Estimated by a model fitted to DFT

Within surrogate r2SCAN+rVV10, trigonal Ag₂F (101̄0) on orthorhombic HfSi₂ (010) is found to have a separation work of 2.8 J/m2.